Estimates, from a fitted model

# ML-estimated hardness [GPa]
InAg₃S₃: 0.96
Zr3Ga4C6: 9.5
Ta₀.₀₄W₀.₉₆B: 30.6
LaScNiS3: 3.59
SrDyAgS₃: 2.24
Nb2CPt: 6.8
MnNiCrSn₄Co: 3.84
Rb₉Mn₂AsS₈: 0.93
CuIn₅Si₈: 5.8
Mn₄.₇₅Cr₀.₂₅SiB₂ (I4/mcm, no. 140): 12.0
LaIr₃B: 6.5
zirconium monogermanide: 8.0
TiGe: 8.4
SrLaCuS₃: 2.65
LiNb₂PO₈: 7.4
PrS3Si: 2.94
GeIr₃: 8.2
Mn2AlN2 (Cmmm): 10.1
TbBi₁₃: 0.57
Nb4Se5: 4.26
ScGa₅O₉: 11.4
BaTmCuS₃: 2.94
AuSn₃.₉₈Pb₀.₀₂: 0.95
Sc₂Zr₃S₉: 2.86